Estimates for ideal, clean interfaces

Compound & Functional & Remark & Result \\
\hline
Fm-3m ThGe(100) on Fd-3m Fe3O4(100) & ML-predicted r2SCAN+rVV10 & - & work per unit area to separate the interface into two free surfaces 2.2 J/m² \\
P21/c MoO2(10-1) on Fd-3m LaRu2(110) & ML-predicted r2SCAN+rVV10 & - & work per unit area to separate the interface into two free surfaces 2.42 J/m² \\
Pm-3m LaPd3(110) on P4/mbm Mo3B2(201) & ML-predicted r2SCAN+rVV10 & - & work per unit area to separate the interface into two free surfaces 3.52 J/m² \\
titanium aluminide (001) with a copper diselenide (001) overlayer & ML-predicted r2SCAN+rVV10 & - & work per unit area to separate the interface into two free surfaces 4.52 J/m² \\
Ag(001) on Si-ended W5Si3(110) (W5Si3 structure) & ML-predicted r2SCAN+rVV10 & this method has passed no lab check, and failed one on pairs that react & reversible work per unit area to separate the interface into two free surfaces 2.02 J/m² \\
Hf2Te(001) with an YMg(110) overlayer & ML-predicted r2SCAN+rVV10 & - & work per unit area to separate the interface into two free surfaces 1.49 J/m² \\
lithium iodide (100) with a lead selenide (100) overlayer & ML-predicted r2SCAN+rVV10 & - & work per unit area to separate the interface into two free surfaces 0.49 J/m² \\
TiW(110) [bcc (110)] with a ruthenium aluminide (100) overlayer & ML-predicted r2SCAN+rVV10 & - & work per unit area to separate the interface into two free surfaces 6.07 J/m² \\
TmMg(100) with a zirconium(10-11) overlayer & ML-predicted r2SCAN+rVV10 & - & work per unit area to separate the interface into two free surfaces 2.56 J/m² \\
RbYS2(0001) with a lithium sulfide (111) overlayer & ML-predicted r2SCAN+rVV10 & - & work per unit area to separate the interface into two free surfaces 0.25 J/m² \\
nickel germanide (011) with a molybdenum digermanide (101) overlayer & ML-predicted r2SCAN+rVV10 & - & work per unit area to separate the interface into two free surfaces 2.89 J/m² \\
C2/c Pd5B2(100) on Pmmn Cu3Al(001) & ML-predicted r2SCAN+rVV10 & - & work per unit area to separate the interface into two free surfaces 3.23 J/m² \\
silver iodide (110) with a scandium(III) sulfide (001) overlayer & ML-predicted r2SCAN+rVV10 & - & work per unit area to separate the interface into two free surfaces 0.52 J/m² \\
Fm-3m TbAs(100) on P42/ncm AuBr(001) & ML-predicted r2SCAN+rVV10 & this method failed a lab check: work of separation & work per unit area to separate the interface into two free surfaces 0.54 J/m² \\
manganese(II) oxide (100) with an yttrium antimonide (100) overlayer & ML-predicted r2SCAN+rVV10 & this method failed a lab check: work of separation & work per unit area to separate the interface into two free surfaces 1.14 J/m² \\
CuAu(101) on B-ended YB2(0001) (aluminium diboride structure) & ML-predicted r2SCAN+rVV10 & this method has passed no lab check, and failed one on pairs that react & reversible work per unit area to separate the interface into two free surfaces 3.74 J/m² \\